Mo5Si3/α-Ga2O3 (0001) Schottky junction; ML-r2SCAN with HSE06 band edges (remark: this method failed a lab check); n-type SBH 0.65 eV
ScNiGa2/H-terminated diamond (100) Schottky junction; ML-r2SCAN with HSE06 band edges (remark: this method failed a lab check); n-type SBH 4.77 eV
HfNi2Ga/InAlAs2 (001) Schottky junction; ML-r2SCAN with HSE06 band edges (remark: this method failed a lab check); n-type SBH 0.45 eV
ScPt on ZnO(000-1); ML-r2SCAN with HSE06 band edges (remark: this method failed a lab check); n-type SBH 0.01 eV
TiSb2/InGaAs2 (001) Schottky junction; ML-r2SCAN with HSE06 band edges (remark: this method failed a lab check); n-type SBH -0.10 eV
BeCu/GaN (000-1) Schottky junction; ML-r2SCAN with HSE06 band edges (remark: this method failed a lab check); n-type SBH 1.19 eV
RuAl/Si (110) Schottky junction; ML-r2SCAN with HSE06 band edges (remark: this method failed a lab check); n-type SBH 0.64 eV
Ni3B on 6H-SiC(000-1); ML-r2SCAN with HSE06 band edges (remark: this method failed a lab check); n-type SBH 1.07 eV
Sc/6H-SiC (0001) Schottky junction; ML-r2SCAN with HSE06 band edges (remark: this method failed a lab check); n-type SBH 1.10 eV
Mo5Si3/CdS (000-1) Schottky junction; ML-r2SCAN with HSE06 band edges (remark: this method failed a lab check); n-type SBH 0.40 eV
PdSn on SiGe(110); ML-r2SCAN with HSE06 band edges (remark: this method failed a lab check); n-type SBH 0.78 eV
BeAu/AlGaSb2 (001) Schottky junction; ML-r2SCAN with HSE06 band edges (remark: this method failed a lab check); n-type SBH 0.52 eV
V3Sn/BeTe (001) Schottky junction; ML-r2SCAN with HSE06 band edges (remark: this method failed a lab check); n-type SBH 1.90 eV
PtSi/GaN (0001) Schottky junction; ML-r2SCAN with HSE06 band edges (remark: this method failed a lab check); n-type SBH 1.06 eV
Er5Si3 on c-BN(001); ML-r2SCAN with HSE06 band edges (remark: this method failed a lab check; 4f levels left out); n-type SBH 3.28 eV
BePd/Si (100) Schottky junction, with Au segregation; ML-r2SCAN with HSE06 band edges (remark: this method failed a lab check); n-type SBH 0.61 eV